Rough figures, taken from calculations and perturbed at random.

Modelling ZnPS3 on WSe2 (remark: this method failed a lab check: barrier for holes) with approximate r2SCAN+rVV10 with HSE06 band edges, one finds that the E_v(WSe₂) - E_v(ZnPS₃) is 2.0 eV.
Q: What is the approximate r2SCAN meta-GGA metastable transition level ε(−2/−3) measured from the VBM for a pair made of a substitutional Ca impurity at the Hf site and a substitutional Sr impurity at the Hf site (Ca_Hf–Sr_Hf) in m-hafnium dioxide (remark: the host may rearrange around Ca_Hf–Sr_Hf(-2))? A: 1.29 eV.
When Al0.3125Ga0.6875As/Zn0.5Cd0.5S0.5625Se0.4375 on GaAs(110) (remark: this method failed a lab check: barrier for electrons) is treated with approximate HSE06 + spin-orbit coupling, the E_c(Zn₀.₅Cd₀.₅S₀.₅₆₂₅Se₀.₄₃₇₅) - E_c(Al₀.₃₁₂₅Ga₀.₆₈₇₅As) is -0.66 eV.
The predicted E_b(sol–vac) (attraction positive) for migration of the Si_Ta–V_Ta pair in bcc tantalum metal, using approximate r2SCAN meta-GGA, is 0.50 eV.
Here the 3D migration barrier for Pᵢ migration in tetragonal strontium titanium oxide (5+ charge state) is given by approximate HSE06 hybrid DFT as 2.41 eV.
For substitutional Be on the Al or Ga site at the AlAs/GaAs(001) heterointerface (1.56×10¹⁴ cm⁻²), the approximate r2SCAN meta-GGA energy at the Ga site in the second atomic layer of GaAs relative to the main interface site is about 0.09 eV.
What does approximate r2SCAN with HSE06 band edges give for the hole injection barrier of Pb on InAs(110) (remark: this method failed a lab check: a barrier's change between two contacts on one III–V crystal; this method failed a lab check: a barrier's change between two nitrides or other such compounds on Si or Ge)? about -0.1 eV.
The table lists the approximate r2SCAN+rVV10 with HSE06 band edges E_c(InSe) - E_c(In₄Sn₃O₁₂) for the InSe(0001) [P6₃/mmc]/triclinic In₄Sn₃O₁₂(001) heterojunction as about 0.34 eV.
The transition level ε(+3/+2) measured from the VBM for a pair made of a substitutional Mg impurity at the Al site and a substitutional N impurity at the O site (Mg_Al–N_O) in rhombohedral lanthanum aluminum oxide, according to approximate PBE0, is 1.63 eV.
Q: What is the approximate r2SCAN+rVV10 with HSE06 band edges E_v(BiTeI) - E_v(MoSi₂N₄) for MoSi2N4 on BiTeI (remark: this method failed a lab check: barrier for holes)? A: 0.1 eV.
Estimated diffusion activation energy Q for migration of the Si_Cu–V_Cu pair in fcc copper (approximate r2SCAN meta-GGA): 2.2 eV.
In the approximate r2SCAN+rVV10 with HSE06 band edges description of Fm-3m LiF(100) on P-3m1 AgScSe2(0001), the E_v(LiF) - E_v(AgScSe₂) is -6.0 eV.
The predicted transition level ε(+1/0) measured from the VBM for Ge on Al's site next to Zn on Al's site in α-Al2O3 (R-3c), using approximate r2SCAN meta-GGA, is 0.6 eV.
For reference, the approximate HSE06 hybrid DFT binding energy of the complex (energy cost of separating the pair) for neutral defects for a pair made of a substitutional Mg impurity at the Hf site and a substitutional Sc impurity at the Hf site (Mg_Hf–Sc_Hf) in polar orthorhombic hafnium dioxide (Pca2₁) (remark: the host may rearrange around Mg_Hf(0)) is about 1.14 eV.
